Machine-learning estimates, not calculations

{"formula": "bixbyite Sc2O3", "case": "Al on Sc's site next to C on Sc's site", "xc": "ML-predicted HSE06", "remark": "shallow levels aren't counted", "E(+1/-1) − E_VBM [eV]": 4.26}
{"formula": "bulk hexagonal BN", "case": "In at a B site paired with a Cu_i interstitial", "xc": "ML-HSE06", "remark": "shallow levels aren't counted", "0/-1 level, VBM-referenced [eV]": 4.01}
{"formula": "wurtzite AlN", "case": "Ga_Al-Mn_Al complex", "xc": "surrogate HSE06", "remark": "shallow levels aren't counted", "+1/0 ionization level above the VBM [eV]": 1.33}
{"formula": "diamond-cubic Ge", "sg": "Fd-3m", "case": "I_Ge substitutional defect next to Te substituting for Ge", "xc": "ML-estimated HSE06", "remark": "shallow levels aren't counted", "location of ε(+3/+2) above the valence band edge [eV]": 0.38}
{"formula": "β-Ga2O3", "case": "O-on-Ga substitution immediately neighbouring the C-on-O substitution", "xc": "estimated HSE06", "remark": "shallow levels aren't counted", "+4/+3 thermodynamic level (from VBM) [eV]": 1.13}
{"formula": "m-HfO2", "case": "Fe replacing a Hf atom paired with substitutional Hf on the O sublattice", "xc": "surrogate HSE06", "remark": "shallow levels aren't counted", "location of ε(+3/+2) above the valence band edge [eV]": 2.65}
{"formula": "3C-SiC", "case": "nearest-neighbour configuration of one Co atom in place of a host C atom and As on the C sublattice", "xc": "ML-estimated HSE06", "remark": "shallow levels aren't counted", "+3/+2 level, VBM-referenced [eV]": 0.18}
{"formula": "θ-Al2O3", "case": "Li on Al's site next to a vacancy of O", "xc": "surrogate HSE06", "remark": "shallow levels aren't counted", "+2/+1 ionization level above the VBM [eV]": 0.18}
{"formula": "wurtzite ZnO", "case": "first-neighbour pair formed by Be occupying one Zn site and S occupying one O site", "xc": "surrogate HSE06", "remark": "shallow levels aren't counted", "+1/0 level, VBM-referenced [eV]": 0.37}
{"formula": "Hf0.5Zr0.5O2 in hafnia's polar orthorhombic form, with Hf and Zr in alternate (001) planes", "case": "1NN complex of Ti at a site normally held by Zr with N substituting for O", "xc": "estimated HSE06", "remark": "shallow levels aren't counted", "+5/+3 thermodynamic level (from VBM) [eV]": 1.21}
{"formula": "In0.5Ga0.5As, with In and Ga in alternate (001) planes (the real alloy is mostly random)", "case": "nearest-neighbor pair of substitutional lutetium on the gallium sublattice and lithium substituting for indium", "xc": "ML-HSE06", "remark": "shallow levels aren't counted", "0/-1 level relative to the VBM [eV]": 0.12}
{"formula": "wurtzite GaN", "case": "Ti on Ga's site next to interstitial Co", "xc": "ML-HSE06", "remark": "shallow levels aren't counted", "+3/+2 charge-state transition energy above the VBM [eV]": 0.79}
{"formula": "fluorite CaF2", "case": "Re_Ca-H_i pair", "xc": "ML-predicted HSE06", "remark": "shallow levels aren't counted", "0/-1 charge-state transition energy above the VBM [eV]": 7.52}
{"formula": "rhombohedral LaAlO3", "case": "Cd_La-Mg_La complex", "xc": "ML-HSE06", "remark": "shallow levels aren't counted", "transition level for -1/-2 relative to the VBM [eV]": 0.77}
{"formula": "c-In2O3", "case": "Ga_In substitution paired with Sr replacing an In atom", "xc": "ML-HSE06", "remark": "shallow levels aren't counted", "(0/-1) level measured from the valence band maximum [eV]": 0.92}
{"formula": "MgO", "sg": "Fm-3m", "case": "single Sb atom replacing Mg with interstitial N as its nearest neighbour", "xc": "ML-estimated HSE06", "remark": "shallow levels aren't counted", "(+1/0) level measured from the valence band maximum [eV]": 3.5}
{"formula": "zinc-blende GaP", "case": "Ta substituting for Ga next to one Ca atom in place of a host Ga atom", "xc": "ML-predicted HSE06", "remark": "shallow levels aren't counted", "ε(+1/0) referenced to the valence band edge [eV]": 1.17}
{"formula": "α-quartz SiO2", "case": "1NN complex of Ge at a site normally held by Si with substitutional Be on the Si site", "xc": "ML-predicted HSE06", "remark": "shallow levels aren't counted", "(+1/0) level measured from the valence band maximum [eV]": 0.39}
{"formula": "molybdenite (MoS2)", "sg": "P63/mmc", "case": "Li_Mo substitutional defect directly beside an interstitial F atom", "xc": "surrogate HSE06", "remark": "shallow levels aren't counted", "energy of the -2/-3 transition above the valence band top [eV]": 1.31}
{"formula": "anatase (TiO2)", "case": "F interstitial paired with a single Mo atom replacing Ti at nearest-neighbour distance", "xc": "estimated HSE06", "remark": "shallow levels aren't counted", "E(0/-1) − E_VBM [eV]": 3.41}
{"formula": "zinc-blende ZnTe", "case": "Sc on Zn's site next to interstitial Te", "xc": "ML-HSE06", "remark": "shallow levels aren't counted", "location of ε(+1/-1) above the valence band edge [eV]": 1.86}
{"formula": "cubic ZnS", "case": "substitutional Mn on the Zn site and an interstitial F atom on neighbouring sites", "xc": "estimated HSE06", "remark": "shallow levels aren't counted", "transition level above valence band (+1/0) [eV]": 0.04}
{"formula": "diamond (C)", "case": "1NN complex of Sc substituting for C with Sn substituting for C", "xc": "estimated HSE06", "remark": "shallow levels aren't counted", "transition level above valence band (0/-1) [eV]": 3.99}
{"formula": "zircon-type HfSiO4", "case": "B_Si-Sn_Hf complex", "xc": "ML-HSE06", "remark": "shallow levels aren't counted", "transition level above valence band (0/-1) [eV]": 1.13}
{"formula": "2H-WSe2", "case": "Ti at a W site beside Ti on the W site", "xc": "estimated HSE06", "remark": "shallow levels aren't counted", "position of the -1/-2 level above the VBM [eV]": 0.54}
{"formula": "cubic BAs", "sg": "F-43m", "case": "Ca-on-B substitution and Ge on the B sublattice side by side", "xc": "ML-HSE06", "remark": "shallow levels aren't counted", "thermodynamic charge transition level (+2/+1) from the valence band [eV]": 0.02}
{"formula": "diamond cubic Si", "sg": "Fd-3m", "case": "nearest-neighbour configuration of the Si monovacancy and one Be atom in an interstitial position", "xc": "estimated HSE06", "remark": "shallow levels aren't counted", "ε(+1/0) − E_V [eV]": 0.35}
{"formula": "monoclinic ZrO2", "sg": "P21/c", "case": "substitutional Ag on the Zr sublattice next to a N_O substitution", "xc": "ML-HSE06", "remark": "shallow levels aren't counted", "-2/-4 level, VBM-referenced [eV]": 2.81}
{"formula": "crystalline InGaZnO4, with Ga and Zn ordered in rows", "case": "N occupying one O site adjacent to Sn on the Zn sublattice", "xc": "ML-estimated HSE06", "remark": "shallow levels aren't counted", "transition level above valence band (+2/+1) [eV]": 0.72}
{"formula": "alpha-SnO", "sg": "P4/nmm", "case": "O vacancy beside S at an O site", "xc": "surrogate HSE06", "remark": "shallow levels aren't counted", "location of ε(+2/0) above the valence band edge [eV]": 0.32}
{"formula": "bulk 2H-WS2", "case": "La on W's site next to interstitial Co", "xc": "ML-estimated HSE06", "remark": "shallow levels aren't counted", "transition level above valence band (0/-1) [eV]": 0.56}
{"formula": "ZrSiO4", "sg": "I41/amd", "case": "Al-on-Si substitution with the Hf-on-Zr substitution as its nearest neighbour", "xc": "estimated HSE06", "remark": "shallow levels aren't counted", "transition level above valence band (0/-1) [eV]": 0.61}